{"formula": "Tl3GeO3", "sg": "C2/m", "xc": "ML-r2SCAN+rVV10", "estimated volume deformation potential of the minimum direct band gap [eV]": 1.85}
{"formula": "rhombohedral RbZnN₃O₆", "sg": "R3", "xc": "ML-r2SCAN", "estimated volume deformation potential of the minimum direct band gap [eV]": 1.73}
{"formula": "orthorhombic Sc₂RaS₄", "sg": "Cmcm", "xc": "ML-r2SCAN+rVV10", "estimated volume deformation potential of the minimum direct band gap [eV]": 2.56}
{"formula": "trigonal TaZn₃La₃Si₂O₁₄", "sg": "P321", "xc": "ML-r2SCAN", "estimated volume deformation potential of the minimum direct band gap [eV]": -1.49}
{"formula": "triclinic FeKH₄As₄O₁₄", "sg": "P1̄", "xc": "ML-r2SCAN+U+rVV10", "estimated volume deformation potential of the minimum direct band gap [eV]": -0.19}
{"formula": "monoclinic CdCu₂TeSeS₃", "sg": "Cm", "xc": "ML-r2SCAN", "estimated volume deformation potential of the minimum direct band gap [eV]": -1.00}
{"formula": "trigonal W₂HfO₈", "sg": "P3̄m1", "xc": "ML-r2SCAN+rVV10", "estimated volume deformation potential of the minimum direct band gap [eV]": 0.20}
{"formula": "monoclinic TiCoY₂O₆", "sg": "P2₁/c", "xc": "ML-r2SCAN+U", "estimated volume deformation potential of the minimum direct band gap [eV]": 2.24}
{"formula": "monoclinic RuPtS₄", "sg": "P2₁/c", "xc": "ML-r2SCAN", "estimated volume deformation potential of the minimum direct band gap [eV]": 0.48}
{"formula": "monoclinic Ni₅Ba₅O₁₄", "sg": "C2", "xc": "ML-r2SCAN+U", "estimated volume deformation potential of the minimum direct band gap [eV]": 0.40}
{"formula": "hexagonal Re₃Ba₅O₁₅I", "sg": "P6₃cm", "xc": "ML-r2SCAN", "estimated volume deformation potential of the minimum direct band gap [eV]": -0.59}
{"formula": "Hg2Si2Sb3P", "sg": "C2", "xc": "ML-r2SCAN+rVV10", "estimated volume deformation potential of the minimum direct band gap [eV]": -4.63}